# Values estimated by a neural network for possibly hypothetical materials

Hf2Zr3Ir3 [P63/mcm] was studied in ML-DFT (r2SCAN), where its rigidity modulus equals 48.3 GPa. The (001) face of Mn6IrAl [Amm2] was studied in ML-r2SCAN+rVV10, where its WF equals 4.39 eV.